Estimated by a model fitted to DFT

* Ni<sub>3</sub>C(01-12) [R-3c]/WSi<sub>2</sub>(110) [I4/mmm] stack: ML-predicted r2SCAN+rVV10 ideal work of separation (W<sub>sep</sub>) 4.45 J/m^2
* Ta<sub>2</sub>AlC(0001) [P6<sub>3</sub>/mmc]/LiBr(100) [Fm-3m] stack: ML-predicted r2SCAN+rVV10 (remark: this method failed a lab check: work of separation) ideal work of separation (W<sub>sep</sub>) 0.6 J/m^2
* I4/mcm Ta2Ni(211) on I41/amd YSi2(001): ML-predicted r2SCAN+rVV10 ideal work of separation (W<sub>sep</sub>) 4.08 J/m^2
* Ru(0001) [P6<sub>3</sub>/mmc]/TaSi<sub>2</sub>(10-11) [P6<sub>4</sub>22] stack: ML-predicted r2SCAN+rVV10 ideal work of separation (W<sub>sep</sub>) 4.48 J/m^2
* CaTiO<sub>3</sub>(100) [Pnma]/ZrSe<sub>3</sub>(001) [P2<sub>1</sub>/m] stack: ML-predicted r2SCAN+rVV10 ideal work of separation (W<sub>sep</sub>) 0.38 J/m^2
* VTc(110) [Pm-3m]/ScPd<sub>3</sub>(100) [Pm-3m] stack: ML-predicted r2SCAN+rVV10 ideal work of separation (W<sub>sep</sub>) 3.99 J/m^2
* VRh<sub>3</sub>(110) [Pm-3m]/ScSb(100) [Fm-3m] stack: ML-predicted r2SCAN+rVV10 ideal work of separation (W<sub>sep</sub>) 2.93 J/m^2
* NbRh<sub>3</sub>(100) [Pm-3m]/HfGe<sub>2</sub>(001) [Cmcm] stack: ML-predicted r2SCAN+rVV10 ideal work of separation (W<sub>sep</sub>) 4.17 J/m^2
* TbHg(100) [Pm-3m]/TiPtGe(100) [F-43m] stack: ML-predicted r2SCAN+rVV10 (remark: this method failed a lab check: work of separation) ideal work of separation (W<sub>sep</sub>) 2.93 J/m^2
* Os(10-10) [P6<sub>3</sub>/mmc]/Sr(0001) [P6<sub>3</sub>/mmc] stack: ML-predicted r2SCAN+rVV10 ideal work of separation (W<sub>sep</sub>) 2.83 J/m^2
* TaSe<sub>3</sub>(10-1) [P2<sub>1</sub>/m]/Zr<sub>2</sub>N<sub>2</sub>S(0001) [P6<sub>3</sub>/mmc] stack: ML-predicted r2SCAN+rVV10 (remark: this method failed a lab check: work of separation) ideal work of separation (W<sub>sep</sub>) 0.34 J/m^2
* Pm-3m ScPt(110) on R-3m SrZrN2(10-14): ML-predicted r2SCAN+rVV10 (remark: this method failed a lab check: work of separation) ideal work of separation (W<sub>sep</sub>) 1.75 J/m^2